These calculated values have been blurred a little, so none is exact

approximate HSE predicts that Al on Hf's site next to interstitial Li in monoclinic HfO2 (P21/c) (remark: some electrons of Al_Hf–Li_i(-1) may be the host's own) has a (-1/0) CTL above the VBM of 6.09 eV.
approximate HSE predicts that Ca on Zr's site next to Cl on O's site in monoclinic ZrO2 (P21/c) (remark: the host may rearrange around Ca_Zr–Cl_O(+3); Ca_Zr–Cl_O(+3) may not be converged; the host may rearrange around Ca_Zr–Cl_O(+2); a lower state of Ca_Zr–Cl_O(+2) may be missing) has a (+2/+3) CTL above the VBM of 0.26 eV.
approximate HSE predicts that Hf on Al's site next to N on O's site in theta-Al2O3 (C2/m) has a (-1/0) CTL above the VBM of 6.49 eV.
approximate HSE gives a B-for-C substitution next to a Ga-for-Si substitution (BC–GaSi) in 4H-carborundum (remark: B_C–Ga_Si(+4) can rearrange into a lower defect; B_C–Ga_Si(+4) may not be converged; at or just beyond a band edge in HSE06) a (0/+4) CTL above the VBM of -0.48 eV.
approximate HSE gives a W-for-Hf substitution next to an Y-for-Zr substitution (WHf–YZr) in monoclinic HfZrO4 (hafnium zirconate) (Pc, monoclinic) (an ordered alloy) a (-1/0) CTL above the VBM of 3.44 eV.